Estimates, from a fitted model

Columns: ML-estimated shear modulus G [GPa]; ML-estimated atomic volume [Å³]; ML-estimated formation enthalpy [eV/atom]; ML-estimated Young modulus [gigapascals]
Mn3In2Ge3O12 64 11.7 -2.0 161
Y0.7Zr0.3 25.5 30 -0.06 65
Ir3Sn 97 15.3 -0.17 256
CeCoPd (No. 225) 31.1 17.5 -0.53 89
GdVSe2S8 12.1 24 -0.73 30.6
Cs3Ag2PdI3Cl4 6.5 34 -1.2 17.6
K4Ga3 6.7 38 -0.15 17.1
Nd2CaAl2O7 107 11.4 -3.6 257
Ti3Al1.1C0.54N1.26 126 12.5 -1.2 304
MoNbS 79 15.9 -0.70 213
Sc4Mn2V6Se15S8 21.0 22 -1.1 52
ZrFe 65 16.3 -0.19 171
Pd1.5Mg0.5AlAu (No. 194) 47.0 15.5 -0.69 132
SmInNi 32.2 21 -0.52 86
Ti0.885Cr0.0336Mo0.0784O0.0018 42.2 17.1 -0.02 111
Fe2NbO8Ta 79 11.2 -2.5 213